Estimates, from a fitted model

For each compound: ML-estimated volume per atom [Å³]; ML-estimated melting temperature [K]; ML-estimated total thermal conductivity [W/(m K)]; ML-estimated bulk modulus [GPa]; ML-estimated shear modulus [GPa]
As₂BNa₃ is 24.8 854 2.2 20.7 10.7
Ta₂MgSrO₇ is 12.62 1977 1.6 133 80
Si₅PH₅AuClO is 17.07 627 2.5 20.0 12.3
KNbO2F is 13.66 1592 38 119 68
CsSiAgF6 is 16.41 711 0.64 30.7 10.8
Zr₂Se₄Cl₂O₁₁ is 16.67 1027 2.2 31.8 20.1
SmBa₂AsO₆ is 14.75 2080 2.8 138 73
EuAgSF is 18.66 1432 1.4 67 30.5
ScBaHS₂ is 20.9 1613 2.1 54 35.9
SmTlAg2S3 is 23.2 1133 0.48 47.8 19.8
Ag2SWO7 is 13.30 865 0.9 55 14.1
K₂MnH₄Te₂O₁₀ is 12.21 928 1.8 47.5 25.4
SH₃EuCl₃ is 18.60 614 1.5 22.6 11.7
Eu₀.₀₄Cs₀.₉₆GeBiSe₄ is 32.3 909 0.43 17.4 9.9
Mo₂Ba₃HO₉ (No. 194) is 15.29 1467 1.6 57 27.9
SnNaLiF₆ is 12.79 959 3.0 34.9 21.8